Learned estimates of DFT results for real and hypothetical materials (not first-principles results).

With ML-DFT-r2SCAN, we obtain for the interface between ScNi2Ga and AlP(110) an interfacial energy of 0.14 J/m^2. Calculations on amorphous C8H3Si89 (2.175 g/cm3) with ML-r²SCAN+rVV10 (remark: a learned potential made the glass) yield a Young's modulus (Y) of 110 GPa.